Neural-network predictions (not simulated directly):

[an ML model of a dielectric-dependent hybrid with spin–orbit coupling] β-Al1.25Ga0.75O3/β-Al1.5In0.5O3 on β-Al0.25In0.25Ga1.5O3(010) (remark: this method failed a lab check): CBO (second layer − the first layer) = -0.43 eV
[ML-r2SCAN+rVV10 with HSE06 band edges] orthorhombic Bi2SiO5 (100)/α-SeO2 (100): VBO (film − the substrate) = 0.64 eV
[ML-r2SCAN+U and HSE06] CoTeO4·Sr2O (space group C2/c): low-frequency dielectric constant = 14.5
[ML-r2SCAN] Ta7PtB8 (space group Pmmm): plasma energy ħω_p = 3.83 eV
[ML-r2SCAN+U] KCr3(SO4)2(OH)6 (space group R-3m): heat of formation = -1.76 eV/atom
[ML-r2SCAN+rVV10] BaRuCl6 (space group C2/c): predicted energy gap = 0.53 eV
[an ML model of a dielectric-dependent hybrid with spin–orbit coupling] β-Al1.25In0.25Ga0.5O3/β-AlIn0.25Ga0.75O3 heterojunction on β-Al0.5Ga1.5O3(−201) (remark: this method failed a lab check): VBO (first layer − the second layer) = -0.07 eV
[ML-r2SCAN] RbPt2Cu2 (space group C2/m), (11-2) slab: surface energy γ = 0.70 J m⁻²